Surrogate-model predictions for known or invented materials (not calculations).

When amorphous hafnium bismuth oxynitride (Hf$_{0.9}$Bi$_{0.1}$O$_{0.975}$N$_{0.65}$) is calculated with ML-r²SCAN with HSE06's shift (remark: a learned potential made the glass; this method failed a lab check), the predicted Tauc gap is 3.18 eV.
When amorphous Zr58Mg42 oxynitride with 28% N is calculated with ML-r²SCAN with HSE06's shift (remark: a learned potential made the glass; this method failed a lab check), the predicted Tauc gap is 3.61 eV.
We ran ML-r²SCAN with HSE06's shift on amorphous Te$_{0.81}$In$_{0.12}$Se$_{0.07}$ (remark: a learned potential made the glass; this method failed a lab check) and found that its predicted Tauc gap is 0.60 eV.
When amorphous Zn68Se19Mg13 oxide is calculated with ML-r²SCAN with HSE06's shift (remark: a learned potential made the glass; this method failed a lab check), the predicted Tauc gap is 3.06 eV.
When amorphous Ta84N16 oxide is calculated with ML-r²SCAN with HSE06's shift (remark: a learned potential made the glass; this method failed a lab check), the predicted Tauc gap is 4.36 eV.
When amorphous Sn$_{0.68}$Si$_{0.11}$Zn$_{0.12}$Al$_{0.09}$O$_{1.84}$ is calculated with ML-r²SCAN with HSE06's shift (remark: a learned potential made the glass; this method failed a lab check), the predicted Tauc gap is 2.59 eV.
We ran ML-r²SCAN with HSE06's shift on amorphous silicon aluminum oxynitride (Si$_{0.68}$Al$_{0.32}$O$_{1.271}$N$_{0.38}$) (remark: a learned potential made the glass; this method failed a lab check) and found that its predicted Tauc gap is 5.74 eV.
We ran ML-r²SCAN with HSE06's shift on amorphous Nb45La43Ti12 oxide (remark: a learned potential made the glass; this method failed a lab check) and found that its predicted Tauc gap is 4.52 eV.
We ran ML-r²SCAN with HSE06's shift on amorphous Si71Ga16La13 oxynitride with 59% N (remark: a learned potential made the glass; this method failed a lab check) and found that its predicted Tauc gap is 4.53 eV.
We ran ML-r²SCAN with HSE06's shift on amorphous Hf$_{0.49}$Al$_{0.29}$Si$_{0.22}$O$_{1.86}$ (remark: a learned potential made the glass; this method failed a lab check) and found that its predicted Tauc gap is 5.83 eV.
We ran ML-r²SCAN with HSE06's shift on amorphous Cr85Te15 oxide (remark: a learned potential made the glass; this method failed a lab check) and found that its predicted Tauc gap is 3.62 eV.
When amorphous Hf$_{0.64}$Sc$_{0.22}$Al$_{0.14}$O$_{1.82}$ is calculated with ML-r²SCAN with HSE06's shift (remark: a learned potential made the glass; this method failed a lab check), the predicted Tauc gap is 5.52 eV.
We ran ML-r²SCAN with HSE06's shift on amorphous Te$_{0.46}$Ta$_{0.43}$Si$_{0.11}$O$_{2.21}$ (remark: a learned potential made the glass; this method failed a lab check) and found that its predicted Tauc gap is 4.00 eV.
We ran ML-r²SCAN with HSE06's shift on amorphous Si$_{0.45}$Zn$_{0.22}$La$_{0.18}$Al$_{0.15}$O$_{1.62}$ (remark: a learned potential made the glass; this method failed a lab check) and found that its predicted Tauc gap is 5.81 eV.
We ran ML-r²SCAN with HSE06's shift on amorphous Te$_{0.53}$Ge$_{0.19}$B$_{0.18}$Se$_{0.1}$ (remark: a learned potential made the glass; this method failed a lab check) and found that its predicted Tauc gap is 0.82 eV.
We ran ML-r²SCAN with HSE06's shift on amorphous Zr$_{0.61}$Te$_{0.39}$O$_x$ (remark: a learned potential made the glass; this method failed a lab check) and found that its predicted Tauc gap is 3.99 eV.